Rough figures, taken from calculations and perturbed at random

[approximate r2SCAN meta-GGA] zinc-blende CdTe, As hopping between interstitial positions, 1+ charge state: migration barrier (in all three dimensions) = 0.48 eV
[approximate HSE06 hybrid DFT] rock-salt MgO, Fe hopping between interstitial positions, neutral charge state, unpaired electrons: 2: migration barrier (in all three dimensions) = 0.2 eV
[approximate r2SCAN meta-GGA] α-quartz GeO₂, Sn hopping between interstitial positions, 2+ charge state: migration barrier (along [0 0 1]) = 0.3 eV
[approximate r2SCAN meta-GGA] α-quartz SiO₂, O-vacancy-assisted migration of O-site C, neutral charge state, unpaired electrons: 2 (remark: The r2SCAN search in the smaller supercell gave a path whose top lies 0.2 eV above this path's highest saddle in that same cell): migration barrier (in all three dimensions) = 4.43 eV